SrC2O2N2 (strontium cyanate) (R3c) | ML-r²SCAN | estimated Eg 4.52 eV
Ti8Mn3Sb3O23 (P212121) | ML-r2SCAN+U and HSE06 | static dielectric constant κ 31.7